Estimated by a model fitted to DFT

ML-estimated r2SCAN+rVV10 predicts that a fcc aluminum (110)/bcc sodium (110) stack has a work per unit area to separate the interface into two free surfaces of 0.94 J/m². ML-estimated r2SCAN+rVV10 predicts that a titanium disilicide (111) (Fddd)/cubic PtSn2 (110) stack has a work per unit area to separate the interface into two free surfaces of 1.49 J/m². ML-estimated r2SCAN+rVV10 gives the rutile-type germanium dioxide (101)/copper (111) interface (remark: this method failed a lab check: a work of adhesion's change between two substrates) a reversible work per unit area to separate the interface into two free surfaces of 1.59 J/m². ML-estimated r2SCAN+rVV10 predicts that a cubic silver oxide (100)/cubic gallium nitride (110) stack has a work per unit area to separate the interface into two free surfaces of 2.4 J/m². ML-estimated r2SCAN+rVV10 gives a fcc rhodium (100)/orthorhombic antimony trisulfide (101) stack (remark: this method failed a lab check: work of separation) a work per unit area to separate the interface into two free surfaces of 2.85 J/m². ML-estimated r2SCAN+rVV10 predicts that Cmcm ScSi(111) on Fm-3m HfC(100) has a work per unit area to separate the interface into two free surfaces of 2.17 J/m². ML-estimated r2SCAN+rVV10 gives the vanadium nitride (110)/cerium (111) interface (remark: this method has passed no lab check, and failed one on pairs that react) a reversible work per unit area to separate the interface into two free surfaces of 3.81 J/m². ML-estimated r2SCAN+rVV10 gives a β′-NbRu (110)/cubic ZrIr3 (100) stack a work per unit area to separate the interface into two free surfaces of 6.64 J/m². ML-estimated r2SCAN+rVV10 predicts that an orthorhombic FeAl3Si2 (001)/bcc tantalum (100) stack has a work per unit area to separate the interface into two free surfaces of 4.09 J/m². ML-estimated r2SCAN+rVV10 gives a pyrite-type copper disulfide (100)/cubic sodium fluoride (100) stack (remark: this method failed a lab check: work of separation) a work per unit area to separate the interface into two free surfaces of 0.25 J/m². ML-estimated r2SCAN+rVV10 predicts that F-43m GaAs(111)A on P63/mmc TlInS2(0001) has a work per unit area to separate the interface into two free surfaces of 0.32 J/m². ML-estimated r2SCAN+rVV10 predicts that a rhombohedral nickel subsulfide (10-11)/body-centered tetragonal indium (001) stack has a work per unit area to separate the interface into two free surfaces of 1.26 J/m². ML-estimated r2SCAN+rVV10 predicts that F-43m BeS(110) on Fm-3m Rb2O(110) has a work per unit area to separate the interface into two free surfaces of 1.22 J/m². ML-estimated r2SCAN+rVV10 predicts that a cubic HfRu (110)/δ-NbN (100) stack has a work per unit area to separate the interface into two free surfaces of 3.22 J/m². ML-estimated r2SCAN+rVV10 predicts that the α-cristobalite-type silica (101)/aluminum (001) interface (remark: this method failed a lab check: a work of adhesion's change between two substrates) has a reversible work per unit area to separate the interface into two free surfaces of 0.2 J/m². ML-estimated r2SCAN+rVV10 gives a monoclinic cobalt monogermanide (001)/tetragonal titanium hydride (101) stack a work per unit area to separate the interface into two free surfaces of 2.88 J/m². ML-estimated r2SCAN+rVV10 gives an orthorhombic ScAlN2 (110) [wurtzite (10-10)]/tetragonal zinc diphosphide (001) stack a work per unit area to separate the interface into two free surfaces of 1.58 J/m². ML-estimated r2SCAN+rVV10 predicts that Fd-3m Si(110) on P-3m1 CaMg2As2(0001) has a work per unit area to separate the interface into two free surfaces of 1.1 J/m². ML-estimated r2SCAN+rVV10 predicts that a monoclinic CuAl (11-2)/tetragonal TaMoN (001) stack has a work per unit area to separate the interface into two free surfaces of 1.49 J/m². ML-estimated r2SCAN+rVV10 gives an orthorhombic silver thiophosphate (100)/cubic rubidium hexachloroplatinate (110) stack a work per unit area to separate the interface into two free surfaces of 0.3 J/m². ML-estimated r2SCAN+rVV10 gives a C15 NdPt2 (111)/bcc tantalum (100) stack a work per unit area to separate the interface into two free surfaces of 3.99 J/m². ML-estimated r2SCAN+rVV10 predicts that a bcc molybdenum (100)/orthorhombic yttrium fluoride (010) stack (remark: this method failed a lab check: work of separation) has a work per unit area to separate the interface into two free surfaces of 0.78 J/m². ML-estimated r2SCAN+rVV10 gives a hexagonal zirconium (10-11)/cubic gallium arsenide (110) stack (remark: this method failed a lab check: work of separation) a work per unit area to separate the interface into two free surfaces of 2.64 J/m². ML-estimated r2SCAN+rVV10 predicts that a tetragonal PaAs2 (001)/cubic barium stannate (100) stack (remark: this method failed a lab check: work of separation) has a work per unit area to separate the interface into two free surfaces of 1.99 J/m².